Li2Ag2MoO5 (P-1)
functional: ML-DFT-r2SCAN
elastic constant (C13): 47 GPa